Machine-learning estimates, not calculations

Compound	Method	Remark	Result
HfTe3 (001) with a Mo2N (100) overlayer	estimated r2SCAN+rVV10	-	work of separation (WoS) 1.41 J/m^2
Ti3SiC2 (0001) with a cubic La (111) overlayer	estimated r2SCAN+rVV10	-	work of separation (WoS) 3.12 J/m^2
Ru4Si3 (010) with a Ta2Ni (110) overlayer	estimated r2SCAN+rVV10	-	work of separation (WoS) 5.07 J/m^2
CaGeN2 (001) with a Gd3NbO7 (010) overlayer	estimated r2SCAN+rVV10	-	work of separation (WoS) 1.59 J/m^2
Fd-3m YRh2(111) on Im-3m W(100)	estimated r2SCAN+rVV10	-	work of separation (WoS) 4.4 J/m^2
Cu2O (110) with a HoRh (110) overlayer	estimated r2SCAN+rVV10	this method failed a lab check: work of separation	work of separation (WoS) 2.96 J/m^2
NiSi (111) (MnP type)–Ba (110) interface	estimated r2SCAN+rVV10	this method has passed no lab check, and failed one on pairs that react	interfacial cleavage energy 2.11 J/m^2
BaF2 (111) with a Ni3Si (111) overlayer	estimated r2SCAN+rVV10	this method failed a lab check: work of separation	work of separation (WoS) 0.63 J/m^2